Bi4Se5 (space group P-3m1, No. 164), Bi vacancy, in the growth that favours it most / ML-r²SCAN+rVV10 with HSE06 band edges (remark: further charges may be stable) / formation energy ΔEf with the Fermi level at the center of the bandgap: 0.2 eV
HgCdTe2(100) [zincblende (110)]/TaO2(100) stack / ML-r²SCAN+rVV10 (remark: this method failed a lab check) / work of separation (WoS): 0.6 J m⁻²
Ga4SrS7 (space group Pmn21, No. 31), at 300 K / ML-r²SCAN / lattice thermal conductivity κ_pure of isotopically pure material: 0.9 W/(m K)
Sb impurity in Ir at T = 900 K / ML-r²SCAN / GB segregation free energy: -1.0 eV
amorphous Al–Si–Ti–O (22.6 at.% Al, 13.4 at.% Si, 1.1 at.% Ti and 62.9 at.% O) / an ML model of a learned potential / density: 2.6 g cm⁻³
Ru(0001) on top of BaO(001) (rock salt type) / ML-r²SCAN+rVV10 with HSE06 band edges / n-type SBH: 1.5 eV
amorphous MgTeSeS (atomic ratio Mg:Te:Se:S = 11:49:28:12) / an ML model of a learned potential / density: 4.8 g cm⁻³
Y2LaCsF10 (space group I4/mmm, No. 139) / ML-HSE / predicted bandgap energy: 9.1 eV
strontium indium sulfide (space group Fddd, No. 70), La substitutional on Sr, in the growth that favours it most / ML-r²SCAN+rVV10 with HSE06 band edges (remark: further charges may be stable) / formation energy ΔEf with the Fermi level at the center of the bandgap: -0.3 eV
SrCrSb2O7 (space group P-1), (011) surface, from the bulk band edges / ML-r²SCAN+U / VBM depth below vacuum: 4.6 eV
Ca3MoN4 (space group C2), interstitial Mo / ML-HSE (remark: further charges may be stable) / charge-state transition level (1+/0) referenced to the VBM: 2.4 eV
La4Sb2AsSe (space group P2/m, No. 10) / ML-HSE / predicted bandgap energy: 0.0 eV